Predictions of a model fitted to DFT for materials that may not exist

We ran ML-r2SCAN+rVV10 on orthorhombic strontium palladium plutonium selenide SrPdPuSe₃ (Cmcm) and found that its formation energy from the elements is -1.6 eV atom⁻¹.
When InP/Al0.625Ga0.375As0.25Sb0.75 on InP(001) is calculated with ML-HSE06+SOC (remark: this method failed a lab check), the ΔE_c (Al₀.₆₂₅Ga₀.₃₇₅As₀.₂₅Sb₀.₇₅ relative to InP) is 0.7 eV.
When tetragonal lithium cerium chloride Li₂CeCl₆ (P4₂/mnm) is calculated with ML-GW (G₀W₀@r2SCAN), the estimated E_gap is 4.2 eV.
We ran ML-r2SCAN+rVV10 on tetragonal potassium radium tin selenide K₂RaSnSe₄ (I4̄2m) and found that its m_h is 1.3 mₑ.
We ran ML-HSE06 on the Hᵢ defect in orthorhombic SnGeO₄ (Cmmm) (remark: further charges may be stable) and found that its charge-state transition level (+/0) referenced to the VBM is 3.0 eV.
We ran ML-r2SCAN+rVV10 on an orthorhombic Zn₅Sb₂Te₄(150) slab (C222₁) and found that its ionisation energy is 5.1 eV.
When a cubic magnesium nickel antimonide MgNiSb(100) slab (F4̄3m) is calculated with ML-r2SCAN+rVV10, the surface energy is 1.4 J/m^2.
When a-Ge₆Se₄₈S₄₆ (at.%) is calculated with ML-r2SCAN+rVV10 (remark: a learned potential made the glass), the Young's modulus E is 11 GPa.